Estimates for ideal, clean interfaces

According to ML-r²SCAN+rVV10, tetragonal Hf<sub>3</sub>Te<sub>2</sub>(001) with a tetragonal niobium arsenide (001) overlayer has a work of separation of 1.75 J/m².